KIn3Cr2O8(OH)6 in R-3m was studied in ML-r²SCAN, where its m_e* (∥ ab) equals 9.3 m_e.
Au₇Rh₈PtTi₁₄Hf₂ in P1, #1 was studied in ML-r²SCAN, where its elastic modulus c11 equals 252 GPa.
Within ML-r²SCAN, Ru₂Nb₃Ti₂ in R3̄m, #166 is found to have an unscreened Drude plasma frequency ħω_p of 4.59 eV.
GaCuSr₆ in Amm2, #38 was studied in ML-r²SCAN, where its transverse sound velocity equals 1.56 km s⁻¹.